Q: What does ML-r²SCAN give for SrMg2Cu (space group I4/mmm)?
A: The optical absorption per unit volume of a small spherical particle in water between 700 and 1350 nm is 3.87 μm²/μm³.

Task: estimate the ML-r²SCAN result for ScCo4Mo (space group F-43m, no. 216).
Answer: optical absorption per unit volume of a small spherical particle in water between 700 and 1350 nm 3.41 μm²/μm³

Task: estimate the ML-r²SCAN result for Sc3Ru2Ag (space group P4/mmm, no. 123).
Answer: optical absorption per unit volume of a small spherical particle in water between 700 and 1350 nm 6.88 μm²/μm³

Task: estimate the ML-r²SCAN result for Sc3Te2Sn2 (space group C2/m, no. 12).
Answer: optical absorption per unit volume of a small spherical particle in water between 700 and 1350 nm 5.45 μm²/μm³

Task: estimate the ML-r²SCAN result for Mo2Co5Pt5 (space group C2/m, no. 12).
Answer: optical absorption per unit volume of a small spherical particle in water between 700 and 1350 nm 2.60 μm²/μm³

Q: What does ML-r²SCAN give for VAuHf (space group Cmcm, no. 63)?
A: The optical absorption per unit volume of a small spherical particle in water between 700 and 1350 nm is 4.67 μm²/μm³.

Task: estimate the ML-r²SCAN result for Zr4Zn8CuRh3 (space group P-6m2, no. 187).
Answer: optical absorption per unit volume of a small spherical particle in water between 700 and 1350 nm 5.06 μm²/μm³

Task: estimate the ML-r²SCAN result for Al2InIr4Ga (space group P4/mmm, no. 123).
Answer: optical absorption per unit volume of a small spherical particle in water between 700 and 1350 nm 6.78 μm²/μm³

Q: What does ML-r²SCAN give for Cr6Ga2Ir (space group I4/m, no. 87)?
A: The optical absorption per unit volume of a small spherical particle in water between 700 and 1350 nm is 3.42 μm²/μm³.

Q: What does ML-r²SCAN give for La3BiPSe (space group I4mm)?
A: The optical absorption per unit volume of a small spherical particle in water between 700 and 1350 nm is 8.45 μm²/μm³.

Q: What does ML-r²SCAN give for MgAgAl4 (space group C2/m, no. 12)?
A: The optical absorption per unit volume of a small spherical particle in water between 700 and 1350 nm is 1.76 μm²/μm³.

Q: What does ML-r²SCAN give for Y2Se4IrGe3 (space group P-4m2)?
A: The optical absorption per unit volume of a small spherical particle in water between 700 and 1350 nm is 6.64 μm²/μm³.

Q: What does ML-r²SCAN give for FeGa2Ge (space group P2_1/c, no. 14)?
A: The optical absorption per unit volume of a small spherical particle in water between 700 and 1350 nm is 3.00 μm²/μm³.

Q: What does ML-r2SCAN+rVV10 give for YZr2Mn4Se8 (space group Pmmn, no. 59)?
A: The optical absorption per unit volume of a small spherical particle in water between 700 and 1350 nm is 4.11 μm²/μm³.

Q: What does ML-r²SCAN give for La4Cu3Zn (space group Pmm2, no. 25)?
A: The optical absorption per unit volume of a small spherical particle in water between 700 and 1350 nm is 4.63 μm²/μm³.

Q: What does ML-r²SCAN give for PtRuSnAl (space group Pmmm)?
A: The optical absorption per unit volume of a small spherical particle in water between 700 and 1350 nm is 7.30 μm²/μm³.

Q: What does ML-r²SCAN give for Ca5Ga2Al3Ge (space group P-6m2, no. 187)?
A: The optical absorption per unit volume of a small spherical particle in water between 700 and 1350 nm is 4.57 μm²/μm³.

Task: estimate the ML-r²SCAN result for Ba5Sn (space group P-1, no. 2).
Answer: optical absorption per unit volume of a small spherical particle in water between 700 and 1350 nm 7.97 μm²/μm³

Task: estimate the ML-r²SCAN result for Mg2Ag2Au (space group C2/m, no. 12).
Answer: optical absorption per unit volume of a small spherical particle in water between 700 and 1350 nm 2.32 μm²/μm³

Task: estimate the ML-r²SCAN result for CaPtPSi2 (space group I4mm, no. 107).
Answer: optical absorption per unit volume of a small spherical particle in water between 700 and 1350 nm 6.28 μm²/μm³

Task: estimate the ML-r²SCAN result for Hf13Ti3Al2C5 (space group P4/mbm).
Answer: optical absorption per unit volume of a small spherical particle in water between 700 and 1350 nm 5.66 μm²/μm³

Q: What does ML-r²SCAN give for Mg6Au5Co (space group Immm)?
A: The optical absorption per unit volume of a small spherical particle in water between 700 and 1350 nm is 2.50 μm²/μm³.

Q: What does ML-r²SCAN give for Sc2Ga3Al (space group P2_1/m, no. 11)?
A: The optical absorption per unit volume of a small spherical particle in water between 700 and 1350 nm is 4.83 μm²/μm³.

Task: estimate the ML-r²SCAN result for La2FeNi (space group P4/mmm).
Answer: optical absorption per unit volume of a small spherical particle in water between 700 and 1350 nm 4.79 μm²/μm³

Q: What does ML-r²SCAN give for MnCu6Zn5 (space group P4mm)?
A: The optical absorption per unit volume of a small spherical particle in water between 700 and 1350 nm is 2.03 μm²/μm³.

Task: estimate the ML-r²SCAN result for La2Ni2Cu3 (space group P-62c, no. 190).
Answer: optical absorption per unit volume of a small spherical particle in water between 700 and 1350 nm 4.98 μm²/μm³

Q: What does ML-r²SCAN give for HfCo2Se (space group Cmcm, no. 63)?
A: The optical absorption per unit volume of a small spherical particle in water between 700 and 1350 nm is 4.03 μm²/μm³.

Task: estimate the ML-r²SCAN result for La2Sc3Si (space group P-6m2, no. 187).
Answer: optical absorption per unit volume of a small spherical particle in water between 700 and 1350 nm 4.42 μm²/μm³

Q: What does ML-r²SCAN give for Ca2NiAu3Al4 (space group P-4m2, no. 115)?
A: The optical absorption per unit volume of a small spherical particle in water between 700 and 1350 nm is 4.25 μm²/μm³.

Q: What does ML-r²SCAN give for SrMg3Sc9Rh (space group P2/m)?
A: The optical absorption per unit volume of a small spherical particle in water between 700 and 1350 nm is 6.02 μm²/μm³.

Task: estimate the ML-r²SCAN result for CaAg6Ge2 (space group P4_2/mnm, no. 136).
Answer: optical absorption per unit volume of a small spherical particle in water between 700 and 1350 nm 5.31 μm²/μm³

Task: estimate the ML-r²SCAN result for Mg2Rh4InGe (space group P4/mmm, no. 123).
Answer: optical absorption per unit volume of a small spherical particle in water between 700 and 1350 nm 5.56 μm²/μm³